Machine-learning estimates, not calculations

We ran ML-r2SCAN+rVV10 on B-ended MgB2(10−14) covered by Zr(0001) (remark: this method has passed no lab check, and failed one on pairs that react) and found that its interfacial cleavage energy is 3.55 J/m².
We ran ML-r2SCAN+rVV10 on B-ended W2B(001) covered by Pb(111) (remark: this method has passed no lab check, and failed one on pairs that react) and found that its interfacial cleavage energy is 1.43 J/m².
When a film of LaNbO4(110) [C2/c] on NbBO4(110) [I41/amd] is calculated with ML-r2SCAN+rVV10, the work of separation (WoS) is 0.69 J/m².
We ran ML-r2SCAN+rVV10 on a film of Ge(110) [Fd-3m] on OsP2(010) [Pnnm] and found that its work of separation (WoS) is 1.87 J/m².
We ran ML-r2SCAN+rVV10 on P-31c Ti6O(0001) on P6/mmm BaAg5(0001) and found that its work of separation (WoS) is 3.12 J/m².
When CaF2(111) covered by Sc(0001) is calculated with ML-r2SCAN+rVV10 (remark: this method failed a lab check: a work of adhesion's change between two substrates), the interfacial cleavage energy is 0.75 J/m².
When a film of Ir3Si(001) [I4/mcm] on V3Si(100) [Pm-3n] is calculated with ML-r2SCAN+rVV10, the work of separation (WoS) is 5.81 J/m².
We ran ML-r2SCAN+rVV10 on a film of Y6WO12(11-20) [R-3] on SrS(100) [Fm-3m] and found that its work of separation (WoS) is 0.88 J/m².
When a film of Pd3Sn(100) [Pm-3m] on SrZnO2(001) [Pnma] is calculated with ML-r2SCAN+rVV10 (remark: this method failed a lab check: work of separation), the work of separation (WoS) is 1.65 J/m².
When a film of Pd3Sn(100) [Pm-3m] on YZn(100) [Pm-3m] is calculated with ML-r2SCAN+rVV10, the work of separation (WoS) is 3.96 J/m².
We ran ML-r2SCAN+rVV10 on Im-3m Na(110) on P4/mmm FePt(101) and found that its work of separation (WoS) is 1.59 J/m².
When a film of CoSn(10-10) [P6/mmm] on InGaP2(001) [P-4m2] [zincblende (100)] is calculated with ML-r2SCAN+rVV10 (remark: this method failed a lab check: work of separation), the work of separation (WoS) is 1.82 J/m².